At the ML-DFT (r2SCAN) level, rhombohedral Ni$_{24}$Hf$_9$Ce$_2$La (R$\bar{3}$m) shows a plasma frequency of 1.89 eV.
At the ML-DFT (r2SCAN) level, an amorphous SiO$_2$/HfO$_2$ gate stack with 50% Sn–50% U oxide dipole layer (remark: a learned potential made the glass; this method failed a lab check; the HfO2 is largely crystalline) shows a threshold shift of -0.140 V.
At the ML-DFT (r2SCAN) level, Ag2CdO4 (I41/a) shows a shear modulus of 46.3 GPa.
At the ML-r2SCAN+rVV10 level, the (20$\bar{1}$) face of monoclinic Hg$_4$Co$_4$Te$_3$Se$_4$S (Cc) shows a surface energy of 0.45 J/m2.